Approximate values from a learned model for materials that may not exist (not first-principles results)

Compound & Symmetry & System & Theory & Remark & Result \\
\hline
zircon-structured YVO$_4$(100) with a Pd(111) overlayer & - & - & ML-r²SCAN+rVV10 with HSE06 band edges & - & electron injection barrier 0.81 eV \\
orthorhombic InScMnS$_3$ & Pnma & - & ML-DFT (r2SCAN) & - & electron effective mass 1.50 m_e \\
MgAg3 & Pm-3m & - & ML-r²SCAN+rVV10, quasi-harmonic to first order & - & r²SCAN orientation-averaged coefficient of linear thermal expansion at 300 K 19.7 ppm/K \\
cubic VLi$_3$Se$_4$ & P-43m & - & ML-r²SCAN+rVV10 & - & formation enthalpy -1.06 eV/atom \\
Re2Ru3O7F12 & P1 & interstitial F & ML-r²SCAN+rVV10 with HSE06 band edges & further charges may be stable & (0/−) level relative to the valence band maximum 1.32 eV \\
Cs3Ba2PaS6 & C2/m & neutral S vacancy, S-rich & ML-r²SCAN+rVV10 & - & ΔE$_f$ 4.65 eV \\
amorphous Sb65La18Al17 oxide & - & - & an ML model of a learned potential & - & mass density 4.70 g cm⁻³ \\
Nb6RuIn & Pm-3 & (111) surface & ML-DFT (r2SCAN) & - & surface energy σ 2.41 J m-2 \\